Estimated by a model fitted to DFT

Q: What does ML-estimated r2SCAN meta-GGA give for Cu migration by the vacancy mechanism in SnO2 (P42/mnm) (rutile, on Sn's site, paired with a vacancy of Sn, charge -6)?
A: The migration barrier is 1.89 eV.

Q: What does ML-predicted r2SCAN meta-GGA give for Ca migration by the interstitial mechanism in BAs (F-43m) (zinc-blende, charge +2)?
A: The migration barrier is 1.94 eV.

Q: What does ML-HSE06 hybrid DFT give for Ta migration by the vacancy mechanism in YOF (R-3m) (rhombohedral, on Y's site, paired with a vacancy of Y, charge -1)?
A: The migration barrier is 3.41 eV.

Q: What does ML-predicted HSE06 hybrid DFT give for the Cu(Zn)–Ni(i) complex in wurtzite OZn (P63mc)?
A: The binding energy (positive if they attract) (Cu_Zn(0) + Ni_i(0) → Cu_Zn–Ni_i(0)) is 0.97 eV.

Q: What does estimated HSE06 hybrid DFT give for the C(N)–Li(i) complex in N2OSi2 (Cmc21)?
A: The binding energy (positive if they attract) (Fermi level at mid-gap) is 1.33 eV.

Q: What does surrogate r2SCAN meta-GGA give for vacancy-mediated iron diffusion on the hafnium sublattice in monoclinic HfO2 (neutral)?
A: The migration barrier is 3.21 eV.

Q: What does ML-HSE06 hybrid DFT give for C migration by the vacancy mechanism in GaAs (F-43m) (zinc-blende, on Ga's site, paired with a vacancy of Ga, charge -2)?
A: The migration barrier is 3.2 eV.

Q: What does surrogate HSE06 hybrid DFT give for the Cl(O)–Fe(i) complex in monoclinic O2Zr (P21/c)?
A: The binding energy (positive if they attract) (between neutral defects) is 0.45 eV.

Q: What does surrogate HSE06 hybrid DFT give for the B(Si)–Pd(C) complex in 3C-CSi?
A: The binding energy (positive if they attract) (between neutral defects) is 3.06 eV.

Q: What does surrogate r2SCAN meta-GGA give for vacancy-mediated arsenic diffusion on the zinc sublattice in zinc-blende SZn (+1 charge state)?
A: The migration barrier is 2.18 eV.

Q: What does ML-predicted HSE06 hybrid DFT give for the Se(O)–Cl(i) complex in ceria (CeO2) (remark: shallow levels aren't counted)?
A: The transition level above valence band (+7/+5) is 0.6 eV.

Task: estimate the surrogate HSE06 hybrid DFT result for the Al(Ge)–F(Ge) complex in diamond-cubic Ge (Fd-3m).
Answer: binding energy (positive if they attract) (Al_Ge(-1) + F_Ge(+1) → Al_Ge–F_Ge(0)) 1.51 eV

Q: What does ML-HSE06 hybrid DFT give for vacancy-mediated phosphorus diffusion on the aluminum sublattice in wurtzite AlN (-1 charge state)?
A: The migration barrier is 3.49 eV.

Q: What does surrogate HSE06 hybrid DFT give for the Be(i)–C(i) complex in α-quartz GeO2 (P3121) (remark: shallow levels aren't counted)?
A: The transition level above valence band (+4/+2) is 1.76 eV.

Q: What does estimated HSE06 hybrid DFT give for Be on La's site next to Ta on La's site in hexagonal La2O3 (P-3m1)?
A: The binding energy (positive if they attract) (Be_La(+1) + Ta_La(+2) → Be_La–Ta_La(+3)) is 0.49 eV.

Q: What does estimated HSE06 hybrid DFT give for the C(Ga)–K(Ga) complex in α-GaN (remark: shallow levels aren't counted)?
A: The transition level below conduction band (0/-1) is 1.83 eV.

Q: What does ML-estimated HSE06 hybrid DFT give for the P(Zr)–Sc(Hf) complex in HfO4Zr (Pc) (ordered mixed crystal) (remark: shallow levels aren't counted)?
A: The transition level above valence band (-2/-4) is 5.08 eV.

Q: What does ML-estimated r2SCAN meta-GGA give for Br migration by the interstitial mechanism in ZnSe (F-43m) (zinc-blende, charge -1)?
A: The migration barrier is 0.97 eV.

Task: estimate the ML-HSE06 hybrid DFT result for the Pd(Si)–Mn(i) complex in diamond cubic Si.
Answer: binding energy (positive if they attract) (Pd_Si(-1) + Mn_i(+1) → Pd_Si–Mn_i(0)) 1.46 eV

Task: estimate the ML-predicted HSE06 hybrid DFT result for the P(O)–V(Si) complex in low quartz (O2Si).
Answer: binding energy (positive if they attract) (P_O(-1) + v_Si(-2) → P_O–v_Si(-3)) 4.14 eV

Task: estimate the ML-estimated HSE06 hybrid DFT result for the Al(C)–In(C) complex in diamond (C) (remark: shallow levels aren't counted).
Answer: transition level above valence band (-1/-2) 4.81 eV

Q: What does estimated r2SCAN meta-GGA give for interstitial gallium diffusion in zircon-type HfO4Si (-1 charge state)?
A: The migration barrier is 0.52 eV.

Q: What does ML-HSE06 hybrid DFT give for F on O's site next to P on La's site in rhombohedral LaAlO3 (R-3c) (remark: shallow levels aren't counted)?
A: The transition level above valence band (-1/-2) is 4.79 eV.

Q: What does ML-HSE06 hybrid DFT give for the Ge(Ga)–F(i) complex in beta-Ga2O3?
A: The binding energy (positive if they attract) (between neutral defects) is 3.29 eV.